These calculated values have been blurred a little, so none is exact.

Our approximate HSE estimate of the metastable E_CBM - E(+2/+3) for the In_Zn–V_Se center in sphalerite zinc monoselenide is 2.0 eV.
Going by approximate r²SCAN, the band offset shift (InAs − GaSb) for interfacial Ga-site B in the InAs/GaSb(001) heterostructure (2D concentration of 0.66×10¹⁴ atoms per cm²) should be about -0.01 eV.
In approximate HSE, the migration barrier for 3D percolation associated with the tin–vacancy pair moving on the magnesium sublattice in magnesium monoxide (No. 225, rock-salt, neutral charge state) is 3.05 eV.
The approximate HSE06 + spin-orbit coupling functional places the hole barrier from Hg0.125Cd0.875S0.125Te0.875 into Hg0.625Cd0.375Te for Hg0.125Cd0.875S0.125Te0.875/Hg0.625Cd0.375Te on CdTe(001) at about -0.51 eV.
The predicted hole barrier from GeS into BaPdS2 for orthorhombic GeS(100)/orthorhombic BaPdS2(010), using approximate r²SCAN+rVV10 with HSE06 band edges, is about 0.06 eV.
If approximate r²SCAN+rVV10 is used for cubic Ta(110) on an orthorhombic BaCu4S3(021) substrate (remark: this method failed a lab check: work of separation), the resulting work of separation per unit area is 2.84 J/m2.
The approximate r²SCAN data give the band offset shift (AlAs − GaAs) for AlAs on GaAs(001) with Cl incorporated interstitially at the interface (2D concentration of 1.56×10¹⁴ atoms per cm²) as 0.07 eV.
For Ru migration by the vacancy mechanism in Ag (Fm-3m, fcc, on Ag's site, paired with a vacancy of Ag), approximate r²SCAN gives the dopant–vacancy binding energy (positive for a bound pair) as -0.04 eV.
System: trigonal CaSb2O6(10-11)/hexagonal ZnO(10-10); functional: approximate r²SCAN+rVV10 with HSE06 band edges; electron barrier from ZnO into CaSb2O6: about 0.7 eV.
Our approximate r²SCAN (Ansatz, on a learned potential's structure, coarse mesh) estimate of the average segregation energy per defect for a (10-11) grain boundary in ruthenium with oxygen occupying interstitial position 2 is -1.8 eV.
Within approximate r²SCAN, the Em in the (0 0 1) plane for Co migration by the interstitial mechanism in SiC (P63mc, 4H, charge 0, unpaired electrons: 1) comes to 1.9 eV.
The short answer is that the approximate HSE bulk-to-interface segregation energy ΔE_seg (InP bulk reference) for O in place of As or P at the interface of In0.5Ga0.5As on InP(001) (1.43×10¹⁴ per cm²) is -0.1 eV.
